At the ML-r2SCAN+rVV10 level, the tetragonal Ag3SiTe4(001) surface (I-42m, #121) shows a work function of 5.4 eV.